Surrogate-model predictions for known or invented materials

[ML-r2SCAN+rVV10 with HSE06 band edges] AgIn2PSe2 [I-4m2, tetragonal], point defect Si_P (remark: further charges may be stable): acceptor ionization energy (−1/0) = 0.2 eV
[ML-HSE06 with spin–orbit coupling] junction between InGaAs (In content 50%) and Zn0.625Cd0.3125Mg0.0625Se (substrate: In0.375Al0.625As(001)) (remark: this method failed a lab check): conduction band offset (Zn0.625Cd0.3125Mg0.0625Se relative to In0.5Ga0.5As) = 0.3 eV
[ML-r2SCAN+rVV10] RbK(SLi)Br [P21/m, monoclinic]: formation energy from the elements = -1.6 eV/atom
[ML-r2SCAN+rVV10] SrPrCuTe3 [Pnma]: B_0 = 40 GPa
[ML-HSE06] PbThF6 (11-1) surface [P2/c, monoclinic], from the bulk band edges: valence band maximum below the vacuum level = 8.8 eV
[ML-r²SCAN] Pt3CuGe3 [C2/m, monoclinic]: predicted E_gap = 0.0 eV
[ML-r²SCAN] LaNiB [P63/mmc]: formation energy from the elements = -0.3 eV/atom
[ML-r²SCAN] Rb2Ca2InGaAs2 [C2/m, monoclinic], T = 300 K: isotopically pure lattice thermal conductivity = 1.1 W m⁻¹ K⁻¹